Neither calculated nor measured, every value below is a machine-learned model's estimate of what the named method would find. Some random noise has been added.

The predicted sequential binding energy (energy with which the preformed neutral cluster holds one further neutral interstitial) for one Cr atom in an interstitial position attached to a cluster of one Bi substituted next to a vacancy in germanium, using ML-predicted HSE06, is 2.7 eV.
According to ML-predicted HSE06, the total binding energy (neutral cluster relative to all its separate neutral parts, positive if bound) for the vacancy-dopant cluster Sn3InV in Si (Fd-3m) equals about 4.1 eV.
The table lists the ML-predicted HSE06 pairwise binding energy for the 1NN complex of substitutional Na on the In site with the Au_i defect in bixbyite In2O3 (remark: all defects neutral) as about 3.29 eV.
Turning to Na at a site normally held by Cd and F on the Te sublattice on neighbouring sites in CdTe, the ML-predicted HSE06 complex binding energy (sum of the two neutral formation energies minus that of the neutral pair) amounts to about 2.3 eV.
We report the ML-predicted HSE06 defect-pair binding energy (all species neutral, positive for attraction) for the first-neighbour pair formed by B occupying one Si site and Cu substituting for Si in SiGe, ordered as zinc blende (the real alloy is random) as 0.5 eV.
For the Fe_Si substitutional defect as a nearest neighbour of substitutional Sn on the Si site in SiGe, ordered as zinc blende (the real alloy is random), the ML-predicted HSE06 pair binding energy (energy of the isolated neutral defects minus that of the neutral pair) is 0.30 eV.
